Cd1 O11 Si4 Sr1 [P-1] by ML-r2SCAN+U and HSE06 -> ε_s 6.45
Ba4 Ge4 O16 Pb3 Sr1 [P3c1] by ML-r2SCAN+D4 -> ε_s 19.6
As1 Gd1 Na2 O11 Te2 [P2_1] by ML-DFT-r2SCAN -> ε_s 11.3
Co1 Ge3 Ni11 O20 [I4_132] by ML-r2SCAN+U and HSE06 -> ε_s 10.1
Bi1 Cd9 Cl4 F23 [P-1] by ML-r2SCAN and r2SCAN+rVV10 -> ε_s 9.2
Al2 Br8 Ti1 [Pnnm] by ML-r2SCAN+U and HSE06 -> ε_s 4.64
Cu1 Sc1 Se1 Sn1 Te2 [Cmc2_1] by ML-DFT-r2SCAN -> ε_s 45.9
Ag2 O5 Ru1 Sc1 [Pnma] by ML-PBEsol+U -> ε_s 30.8